| compound | symmetry | functional | static dielectric constant |
|---|---|---|---|
| Be3Ge2O7 | No. 4 | ML-r2SCAN | 6.6 |
| RbRhF6 | R-3 | ML-r2SCAN and HSE06 | 5.43 |
| BaN2H6Se2 | No. 2 | ML-r2SCAN and r2SCAN+rVV10 | 7.8 |
| Mg3B2N4 | No. 86 | ML-r2SCAN | 8.3 |
| magnesium indium vanadium nitride Mg2InVN4 | No. 121 | ML-r2SCAN | 11.5 |
| Li2SiS3 | Cmc21 | ML-r2SCAN | 6.8 |
| Be4Ti8Ca3BaO24 | No. 105 | ML-r2SCANh | 51.7 |
| ThSO | No. 71 | ML-r2SCAN and r2SCAN+rVV10 | 20.3 |
| In9Sc3Ba5TeSe22 | No. 4 | ML-r2SCAN and r2SCAN+rVV10 | 13.0 |
| Be2SiGeN4 | No. 1 | ML-r2SCAN | 8.7 |
| Ca2Sc2O5 | P-3m1 | ML-r2SCAN | 15.1 |
| TaSr2O3N | No. 166 | ML-r2SCAN | 30.0 |